| formula | space group | method | elastic shear modulus [GPa] |
|---|---|---|---|
| Mg2Zr6N9 | No. 36 | ML-r2SCAN | 127 |
| Cu4Ag2Pd6Pt3W3 | P-62m | ML-r2SCAN | 73 |
| Sr3CdPtO6 | R-3c | ML-r2SCAN | 58 |
| VMo5Cu4 | No. 123 | ML-r2SCAN | 80 |